W19MoZn4 (P4/mmm) was studied in ML-DFT-r2SCAN, where its modulus of elasticity in shear equals 133 GPa. Si on S's site in Mg2SiS4 (Pnma) was studied in ML-DFT-HSE06 (remark: further charges may be stable), where its (0/−1) acceptor level above the valence band equals 2.63 eV.